Estimates, from a fitted model

# ML-estimated elastic stiffness constant C12 [GPa]; ML-estimated heat conductivity [W/m·K]; ML-estimated coefficient of linear thermal expansion [10⁻⁶ K⁻¹]; ML-estimated highest phonon frequency [cm⁻¹]
Cs2Na3H2F7 is 19.6, 1.0, 32.2, 1172
K6TeO5 is 19.3, 1.2, 28.3, 616
Ta5InSi2 is 128, 14, 7.5, 422
FeCu3Te2S6 is 39.4, 2.0, 10.8, 369
Zr0.08Ti0.92C is 115, 35, 8.1, 656
GdAs3Pd6 is 113, 8, 14.5, 241
Gd0.52Y0.48VO4 is 47.8, 7.0, 4.8, 892
KLaPb2F8 is 43.5, 0.9, 22.4, 406
Gd3Y6Zn25 is 50, 18, 16.0, 223
Mg0.9Ca0.1Cl2 is 19.2, 2.7, 24.1, 361
cubic Ge3Rh (Im-3) is 68, 9, 11.9, 262
Pr2TeMo3O8 is 91, 2.9, 9.4, 737
Sb2Pd3 is 112, 15, 14.8, 197
Ge9B2N14 is 110, 17, 3.9, 1179
Ti2Ni2Ge6I6O9 is 27.7, 1.8, 14.7, 751
Ca0.081Mn0.0649Al1.9Zn0.0041In2.925Si3O12 is 103, 3.6, 6.0, 1031
Sr0.98Ce0.02 is 11.1, 30, 23.4, 107
BaKF3 is 22.8, 2.4, 24.6, 303
Na2PtI6 is 12.5, 0.77, 36.4, 191
TbGdAl is 33.6, 6.8, 11.7, 213
Ta0.2W0.8 is 197, 120, 5.1, 219
YB is 51, 30, 8.7, 681
Mo3Sn7 is 76, 4.7, 12.4, 238
Mn3N (P6322) is 73, 11, 15.5, 567